{"compound": "GaAs0.8125P0.1875/In0.375Ga0.625P on Si0.75Ge0.25(110)", "method": "ML-HSE06+SOC", "remark": "this method failed a lab check", "CBM of In0.375Ga0.625P relative to GaAs0.8125P0.1875 [eV]": 0.00}
{"compound": "TbMn4Fe4Pt4", "space_group": "P2_1", "method": "ML-r2SCAN", "shear modulus μ [GPa]": 60}
{"compound": "monolayer phosphorene contacted by Pt (110)", "method": "ML-r²SCAN+rVV10", "unrelaxed W_sep [J m-2]": 3.75}
{"compound": "Mn3TiO6", "space_group": "P1", "method": "ML-r²SCAN+U", "shear modulus μ [GPa]": 66}
{"compound": "monolayer arsenene contacted by Ca2N", "method": "ML-r²SCAN+rVV10 with HSE06 band edges", "remark": "this method failed a lab check", "φ_Bn [eV]": 0.56}
{"compound": "YVO4", "space_group": "I4_1/a", "system": "substitutional molybdenum impurity at the vanadium site", "method": "ML-HSE06", "remark": "further charges may be stable", "charge-state transition level (1+/0) referenced to the VBM [eV]": 3.46}
{"compound": "Zr/a-ZrO2", "method": "ML-r2SCAN", "remark": "a learned potential made the glass; this method failed a lab check", "effective work function [eV]": 3.69}
{"compound": "KNi2Ge2", "space_group": "I4/mmm", "method": "ML-r2SCAN", "estimated band gap E_g [eV]": 0.00}
{"compound": "TaNbMn4", "space_group": "P-3m1", "method": "ML-r2SCAN", "estimated band gap E_g [eV]": 0.00}
{"compound": "K4Na2ScGaF12", "space_group": "R-3m", "method": "ML-r2SCAN", "electron band mass [m_0]": 0.66}
{"compound": "LiW2O4I2Br3", "space_group": "P-1", "method": "ML-r2SCAN", "effective mass (holes) [m_0]": 0.83}
{"compound": "Na6GaCuMo3S8O5", "space_group": "P-1", "method": "ML-DD-RSH-CAM with spin-orbit coupling", "estimated band gap E_g [eV]": 3.11}